| Compound | Symmetry | Case | Theory | Remark | Result |
|---|---|---|---|---|---|
| CdSe | F4̄3m | As_Se | ML-r²SCAN+rVV10 with HSE06 band edges | further charges may be stable | transition level above valence band (0/-1) 0.7 eV |
| Be₄PtPd | Pmn2₁ | - | ML-r²SCAN | - | plasma frequency 5.2 eV |
| Nb₂TeBr₃ | P1̄ | - | ML-r²SCAN | - | predicted band gap 0.5 eV |
| Ti₃C₂Cl₂/single-layer WSi₂N₄ contact | - | - | ML-r²SCAN+rVV10 | - | unrelaxed work of separation 0.3 J/m² |
| Ni alloyed with Mn (T = 700 K) | - | - | ML-r²SCAN | - | free energy of segregation to grain boundaries -0.2 eV |
| Sc | P63/mmc | dilute Bi solute | ML-r²SCAN | - | heat of solution from its element -1.6 eV |
| Al₂FeSc₈(001) surface | C2/m | - | ML-r²SCAN | - | work function 3.3 eV |
| interface between Hf₂Ni and AlGaN₂(0001̄) | - | - | ML-r²SCAN | - | interface energy -1.4 J/m² |
| Mo₄Ga(110) surface | C2/m | - | ML-r²SCAN | - | surface energy 2.6 J/m² |
| PdGe | Pnma | - | ML-r²SCAN | - | mean linear thermal expansion at 300 K 13 ppm/K |
| CaLaMnGe₄Rh₃ | R3 | - | ML-r²SCAN | - | plasma frequency 2.4 eV |
| ZnNi₂O₃ | P3̄m1 | V_O, under the most favorable growth conditions for the defect | ML-r²SCAN with HSE06 band edges | further charges may be stable | formation energy with Fermi level in mid gap 1.5 eV |
| AlZn₂CuTe₄ | I4̄2m | Mn_Al | an ML model of the study of a defect (r²SCAN, against HSE06's band edges) | further charges may be stable | defect's formation energy in mid-gap, under the growth that favours it -0.2 eV |
| interface between HfSi₂ and Ga₂AsSb(110) | - | - | ML-r²SCAN | - | interface energy 0.7 J/m² |
| SiN₁.₇₇₈ glass (mass density 2.725 g cm⁻³) | - | - | ML-r²SCAN+rVV10 | a learned potential made the glass | Young's modulus 290 GPa |
| In0.125Al0.4375Ga0.4375Sb/In0.375Al0.625As0.5Sb0.5 on InP(110) | - | - | ML-HSE06 + SOC | this method failed a lab check | electron barrier from the first layer into the second 0.1 eV |